Ir$_{2}$RhV (Ama2) by ML-r2SCAN meta-GGA => universal anisotropy index 0.13